ML estimates (not calculations).

With ML-RPBE, we obtain for the cubic Sc3Ga4Ti(110) surface (No. 229) a RPBE-calculated hydrogen adsorption energy ΔE_H* of -0.57 eV.